A fitted model's guesses (not first-principles results):

Calculations on Y3O2(SeO3)2F (Pnma) with ML-r2SCAN yield a F_vib(200 K) of 51.2 meV per atom.

With ML-r2SCAN, we obtain for CaPtAuSb2 (P21/m) a resistivity–mean free path product (ρλ) of 26.9 ×10⁻¹⁶ Ω m².

With ML-r2SCAN, we obtain for Y3Al2Ga7 (Cmmm) an imaginary part of the interband dielectric function at 2 eV of 27.9.

Calculations on antisite tellurium on the selenium sublattice in AgGaTeSe (I212121) (in the growth limit that most favours this defect) with ML-r2SCAN+rVV10 with HSE06 band edges (remark: further charges may be stable) yield a formation energy at the VBM for charge state +1 of 0.34 eV.